crystal & method & remark & static dielectric constant ε$_0$ \\
\hline
Sn$_{44}$Sb$_{20}$Se$_{17}$Te$_{19}$ glass & ML-r²SCAN & a learned potential made the glass & 39 \\
Hf$_{0.67}$Zr$_{0.26}$Al$_{0.07}$O$_{1.264}$N$_{0.467}$ glass & ML-r²SCAN & a learned potential made the glass & 23 \\
B$_{0.41}$Si$_{0.31}$Al$_{0.28}$O$_{0.662}$N$_{0.662}$ glass & ML-r²SCAN & a learned potential made the glass & 6.5 \\
amorphous Ge29As16Sn15Te40 & ML-r²SCAN & a learned potential made the glass & 34 \\
amorphous Ta84Mo16 oxynitride with 64% N & ML-r²SCAN & a learned potential made the glass & 27 \\
42.9Na$_2$O-15.9Ga$_2$O$_3$-25.4ZnO-15.9ZrO$_2$ glass (mol%) & ML-r²SCAN & a learned potential made the glass & 11 \\
51.3La$_2$O$_3$-19.7Ta$_2$O$_5$-22.2GeO$_2$-6.8HfO$_2$ glass (mol%) & ML-r²SCAN & a learned potential made the glass & 21 \\
61.4BaO-13.6B$_2$O$_3$-25SiO$_2$ glass (mol%) & ML-r²SCAN & a learned potential made the glass & 11 \\
As$_{28}$Ga$_{15}$Si$_{57}$ glass & ML-r²SCAN & a learned potential made the glass & 15 \\
amorphous Ta44Fe42Y14 oxide & ML-r²SCAN & a learned potential made the glass & 18 \\
amorphous Zn44Sn43Si13 oxide & ML-r²SCAN & a learned potential made the glass & 13 \\
35.1Ga$_2$O$_3$-43.2ZnO-21.6ZrO$_2$ glass (mol%) & ML-r²SCAN & a learned potential made the glass & 14 \\
amorphous Hf41Nb41Si18 oxide & ML-r²SCAN & a learned potential made the glass & 15 \\
amorphous Sr41Te38Se21 & ML-r²SCAN & a learned potential made the glass & 17 \\
48.6PbO-38.4TiO$_2$-13Ta$_2$O$_5$ glass (mol%) & ML-r²SCAN & a learned potential made the glass & 24 \\
36.1In$_2$O$_3$-34SnO$_2$-29.9SiO$_2$ glass (mol%) & ML-r²SCAN & a learned potential made the glass & 13 \\